Machine-learning estimates, not calculations

According to ML-predicted HSE06, Ti on Si's site next to interstitial Be in 4H-SiC (P63mc) (remark: shallow levels aren't counted) has an acceptor ionization energy (0/-) of 2.84 eV.

At the estimated HSE06 level, the As-P pair (As_Si–P_O) in α-quartz SiO₂ (P3₂21) (remark: shallow levels aren't counted) shows a (0/2-) transition level above the valence band of 5.93 eV.

At the ML-estimated HSE06 level, the Mn-Sn pair (Mn_Zn–Sn_Ga) in InGaZnO₄ (P2/m) (an ordered alloy) (remark: shallow levels aren't counted) shows a (2+/+) double donor level above the valence band of 0.87 eV.

At the ML-HSE06 level, the Ba-Sc pair (Ba_Be–Sc_Be) in wurtzite BeO (P6₃mc) (remark: shallow levels aren't counted) shows a (2+/+) double donor level above the valence band of 0.94 eV.

At the ML-estimated HSE06 level, the P-Sc pair (P_S–Sc_Mo) in 2H-MoS₂ (P6₃/mmc) (remark: shallow levels aren't counted) shows a (2-/3-) triple acceptor level above the valence band of 1.11 eV.

At the ML-HSE06 level, the Fe-Y pair (Fe_Hf–Y_Hf) in ferroelectric orthorhombic HfO₂ (remark: shallow levels aren't counted) shows an acceptor ionization energy (0/-) of 1.08 eV.

According to estimated HSE06, Al on B's site next to F on N's site in h-BN (P63/mmc) (remark: shallow levels aren't counted) has an acceptor ionization energy (0/-) of 4.52 eV.

According to ML-HSE06, the As-Cl pair (As_O–Clᵢ) in alpha-Al₂O₃ (R-3c) (remark: shallow levels aren't counted) has a (-/2-) double acceptor level above the valence band of 5.11 eV.

At the ML-HSE06 level, the Ge-O pair (Ge_Si–O_Si) in diamond cubic Si (remark: shallow levels aren't counted) shows a (+/0) donor level above the valence band of 0.49 eV.

At the ML-estimated HSE06 level, the Cd-Y pair (Cd_Zr–Y_Hf) in ordered Hf₀.₅Zr₀.₅O₂ (Pc) (an ordered alloy) (remark: shallow levels aren't counted) shows an acceptor ionization energy (0/-) of 0.88 eV.

According to ML-predicted HSE06, the Hf-vacancy pair (Hf_Ga–V_N) in alpha-GaN (remark: shallow levels aren't counted) has a (+/0) donor level above the valence band of 2.41 eV.

At the ML-estimated HSE06 level, C on O's site next to interstitial Co in ZrSiO4 (I41/amd) (remark: shallow levels aren't counted) shows an acceptor ionization energy (0/-) of 4.25 eV.

At the ML-predicted HSE06 level, the Ta-Te pair (Ta_Ca–Te_F) in cubic CaF₂ (remark: shallow levels aren't counted) shows a (2-/3-) triple acceptor level above the valence band of 9.4 eV.

At the surrogate HSE06 level, Cl on O's site next to interstitial Fe in wurtzite ZnO (P63mc) (remark: shallow levels aren't counted) shows a (2+/+) double donor level above the valence band of 1.93 eV.

According to ML-predicted HSE06, the Ga-Sn pair (Ga_Se–Sn_W) in 2H-WSe₂ (remark: shallow levels aren't counted) has an acceptor ionization energy (0/-) of 0.26 eV.

According to estimated HSE06, the Ag-Zn pair (Ag_Ge–Zn_Si) in zinc-blende Si₀.₅Ge₀.₅ (an ordered alloy) (remark: shallow levels aren't counted) has an acceptor ionization energy (0/-) of 0.18 eV.

At the ML-estimated HSE06 level, the Si-W pair (Si_Hf–W_Hf) in zircon-type HfSiO₄ (remark: shallow levels aren't counted) shows a (3-/4-) transition level above the valence band of 6.82 eV.

At the ML-estimated HSE06 level, the Si-Ti pair (Si_La–Ti_La) in hexagonal La₂O₃ (P-3m1) (remark: shallow levels aren't counted) shows a (+/0) donor level above the valence band of 4.27 eV.

According to ML-HSE06, Be incorporated on the Mg sublattice paired with a vanadium interstitial in rock-salt MgO (remark: shallow levels aren't counted) has a (2+/+) double donor level above the valence band of 3.66 eV.

At the surrogate HSE06 level, the Cl-P pair (Cl_Se–P_Zn) in zinc-blende ZnSe (remark: shallow levels aren't counted) shows a (2+/0) transition level above the valence band of 1.21 eV.

According to ML-estimated HSE06, the Cu-Re pair (Cu_W–Re_W) in tungstenite (WS₂) (P6₃/mmc) (remark: shallow levels aren't counted) has an acceptor ionization energy (0/-) of 0.3 eV.

At the ML-estimated HSE06 level, In on Al's site next to Zn on Al's site in wurtzite AlN (P63mc) (remark: shallow levels aren't counted) shows an acceptor ionization energy (0/-) of 0.95 eV.

At the surrogate HSE06 level, the Fe-Ta pair (Fe_Ga–Ta_Ga) in β-Ga₂O₃ (C2/m) (remark: shallow levels aren't counted) shows a (2+/+) double donor level above the valence band of 2.85 eV.

According to surrogate HSE06, the C-vacancy pair (C_O–V_Sn) in cassiterite (SnO₂) (remark: shallow levels aren't counted) has a (4+/3+) transition level above the valence band of 1.17 eV.